Q: What does ML-r2SCAN meta-GGA give for triclinic C2H9AsN4O4S (P-1, triclinic)?
A: The r2SCAN electronic dielectric constant is 2.77.

Q: What does ML-r2SCAN meta-GGA give for rhombohedral Al2MgGeO6(01-15) (R-3, rhombohedral) (from the bulk band edges)?
A: The ionization potential (IP) is 8.23 eV.

Task: estimate the ML-r2SCAN+rVV10 result for the cubic CaF2(110)/hexagonal GaSb(0001) interface (remark: this method failed a lab check).
Answer: ideal work of separation 0.31 J m⁻²

Q: What does ML-HSE06 hybrid DFT give for the (310) surface of Mg2PN3 (Cmc21) (from the bulk band edges)?
A: The ionization potential (IP) is 5.45 eV.

Q: What does ML-r2SCAN with HSE06 band edges give for c-BN(110) with an Ag3Sn overlayer (remark: this method failed a lab check)?
A: The n-type barrier height is 2.05 eV.

Q: What does ML-r2SCAN meta-GGA give for SrInSn4 (Immm)?
A: The bulk modulus K is 40.6 GPa.

Task: estimate the ML-r2SCAN+rVV10 result for melt-quenched amorphous Al17.3Si11.2Hf6.4Sr5.2O46.7N13.2 (remark: a learned potential made the glass).
Answer: mass density (ρ) 4.34 g/cm^3

Task: estimate the ML-r2SCAN+rVV10 result for the neutral S vacancy (V_S) in trigonal ScK2P2S7 (P3, trigonal) (S-rich conditions).
Answer: ΔEf 1.01 eV

Q: What does ML-r2SCAN+rVV10 give for melt-quenched amorphous B20.7In7Ga7Zr4.3O60.9 (remark: a learned potential made the glass)?
A: The modulus of elasticity is 80 GPa.

Q: What does ML-r2SCAN+D3 give for melt-quenched amorphous germanium-silicon-tellurium-selenium (38 at.% Ge, 19 at.% Si, 23 at.% Te and 20 at.% Se) (remark: a learned potential made the glass)?
A: The predicted Eg (without band tails) is 1.23 eV.

Q: What does ML-HSE06+SOC give for the In0.5Al0.25Ga0.25As/In0.6875Al0.1875Ga0.125As0.75Sb0.25 heterojunction, coherently strained to (001)-oriented InP (remark: this method failed a lab check)?
A: The conduction band offset ΔEc (positive if lower in the first layer) is -0.06 eV.

Task: estimate the ML-r2SCAN+U and HSE06 result for triclinic Pt5MnO10 (P1, triclinic).
Answer: ε_inf 9.2